Estimated by a model fitted to DFT

ML-predicted r2SCAN+rVV10 run on tetragonal diiron boride (211)/bcc sodium(100) interface finished: work of separation = 1.3 J/m^2
ML-predicted r2SCAN+rVV10 run on hexagonal dysprosium(10-10)/anti-Ruddlesden-Popper Ca4P2O(001) interface (remark: this method failed a lab check: work of separation) finished: work of separation = 1.23 J/m^2
ML-predicted r2SCAN+rVV10 run on Fm-3m Rh(111) on Pm-3m LaPd3(110) finished: work of separation = 3.49 J/m^2
ML-predicted r2SCAN+rVV10 run on cubic NiMnSb(100)/silicon carbide (100) (F-43m) interface (remark: this method failed a lab check: work of separation) finished: work of separation = 4.68 J/m^2